These calculated values have been blurred a little, so none is exact.

Result for Hf migration by the vacancy mechanism in Al2O3 (R-3c, corundum, on Al's site, paired with a vacancy of Al, charge -2), approximate HSE06 level, energy of the highest saddle point for an impurity jump: about 2.47 eV.
Applied to H as an interstitial at the interface of Si0.5Ge0.5 on Si(111) (1.95×10¹⁴ per cm²) (remark: the alloy is an ordered stand-in), approximate HSE06 gives the interstitial energy in the Si0.5Ge0.5 interior with respect to the main interface site as 0.0 eV.
For a system consisting of Ta migration by the interstitial mechanism in ZnTe (F-43m, zinc-blende, charge +2, unpaired electrons: 3) (remark: The search reached its limit of time before it had tried every likely hop, so a lower path is likelier than usual; If the spin changes on the way, to 1 unpaired electrons, the barrier in r2SCAN could be as low as 1.74 eV), the approximate HSE06 three-dimensional migration energy is about 2.16 eV.
The approximate r2SCAN E_seg per defect for a Σ17(410) grain boundary in Cu with substitutional O at the loose site is about -1.13 eV.
For reference, the approximate r2SCAN vacancy formation energy E_f for Sn migration by the vacancy mechanism in Ta (Im-3m, bcc, on Ta's site, paired with a vacancy of Ta) is 2.9 eV.
For the aluminum-tungsten pair (Al_{Hf}–W_{Hf}) in HfZrO4 (Pc, ordered mixed crystal), the Ec − ε(2-/1-) at the approximate HSE06 level of theory is about 1.36 eV.
Within approximate HSE06, the complex binding energy for (Li_{Zn}–Vac_{Ga})′ formed from Li_{Zn}′ + Vac_{Ga}× (energy released on pairing) for the lithium-vacancy pair (Li_{Zn}–Vac_{Ga}) in InGaZnO4 (P2/m, ordered mixed crystal) (remark: the host may rearrange around Li_Zn–v_Ga(-1); Li_Zn–v_Ga can rearrange into a lower defect; the host may rearrange around v_Ga(0); v_Ga can rearrange into a lower defect) comes to about 0.53 eV.
As for migration of the potassium interstitial in CdTe (q=+1), the three-dimensional migration energy with approximate HSE06 comes out at 1.3 eV.
For monolayer Sb2Te3 stacked on monolayer InSe, approximate r²SCAN+rVV10 with HSE06 band edges gives the CBO (top layer − the bottom layer) as about -0.6 eV.
Checked the approximate HSE06 three-dimensional migration energy for migration of the iron interstitial in MgO (q=+2, unpaired electrons: 4) and got about 0.19 eV.
The short answer is that the approximate r2SCAN grain boundary segregation energy for the lowest-energy site for La in Ti at 900 K is about -0.7 eV.
The approximate HSE06 data give the complex binding energy for neutral defects (energy released on pairing) for the indium-chromium pair (In_{Si}–Cr_{i}) in Si as 1.54 eV.
Entry for migration of the iron interstitial in diamond-cubic C (q=0, unpaired electrons: 2): approximate r2SCAN three-dimensional migration energy = 1.10 eV.
For reference, the approximate HSE06 energy barrier for migration along [0 0 1] for oxygen-vacancy-assisted migration of oxygen-site sulfur in α-quartz SiO2 (q=0) (remark: At the highest saddle the closed shell isn't the lowest electronic state) is 4.8 eV.
Note on Li as an interstitial at the interface of Si0.5Ge0.5 on Ge(001) (1.55×10¹⁴ per cm²) (remark: the alloy is an ordered stand-in): E_seg (from bulk Ge) with approximate HSE06 is about -0.04 eV.
We report the approximate HSE06 E_seg (from bulk Si) for the Si0.5Ge0.5/Si(111) heterojunction with In on an interfacial Ge or Si site (sheet concentration of 1.95×10¹⁴ atoms/cm²) (remark: the alloy is an ordered stand-in) as -0.25 eV.
